Output of a DFT surrogate for possibly hypothetical materials (not calculations).

Crystal  Space group  System  Functional  Remark  Result
YTeO4  P21  -  ML-HSE06  -  estimated band-gap energy 3.6 eV
Li6Mg4Nb2Te9Se3  P-43m, No. 215  -  ML-r2SCAN+rVV10  -  estimated band-gap energy 1.8 eV
(010) Bi2OF4 surface  P-1, No. 2  from the bulk band edges  ML-r2SCAN  -  ionization potential (IP) 7.5 eV
NaZn13-type BaCu13  -  -  ML-PBEsol  -  electron-phonon resistivity at 300 K 7 micro-ohm cm
SmP5O14  P21/c, No. 14  -  ML-r2SCAN  -  conduction-band effective mass 0.6 m₀
Mn3Al9O17  C2/m  -  ML-r2SCAN+rVV10  -  elastic shear modulus 98 GPa
(001) Sb3Ag2Se2 surface  C2/m, No. 12  -  ML-r2SCAN+rVV10  -  work function Φ 4.7 eV
AgNiF3  Pnma  -  ML-r2SCAN+U+rVV10 and HSE06  -  optical dielectric constant 2.8
AlAs3Se6  P21/m, No. 11  -  ML-r2SCAN+rVV10  -  conduction-band effective mass 0.3 m₀
RbCa4Tb2BiIr2O14  P21/m, No. 11  -  ML-r2SCAN+rVV10  -  conduction-band effective mass 4 m₀
Hf2NiSi3  Fmmm  -  ML-r2SCAN  -  K0 165 GPa
amorphous ZrOxNy (N/(N+O) = 0.13)  -  -  ML-r2SCAN+rVV10  a learned potential made the glass  modulus of elasticity in tension 144 GPa
β-(Al0.625Ga0.375)2O3/β-(In0.25Ga0.75)2O3 heterostructure, strained to β-Al0.5In0.25Ga1.25O3 (010)  -  -  an ML model of a dielectric-dependent hybrid with spin–orbit coupling  this method failed a lab check  CBM of β-In0.5Ga1.5O3 relative to β-Al1.25Ga0.75O3 -1.7 eV
Sr8Nd3Al2Zn4Ga9  Cmmm, No. 65  -  ML-r2SCAN  -  ΔEf -0.5 eV per atom
HfY on amorphous ZrO2  -  -  ML-r2SCAN  a learned potential made the glass; this method failed a lab check  effective workfunction Φ_eff 3.6 eV
amorphous Si0.67B0.19Al0.14OxNy (N/(N+O) = 0.33)  -  -  ML-r2SCAN+rVV10  a learned potential made the glass  per-atom formation energy -2.2 eV per atom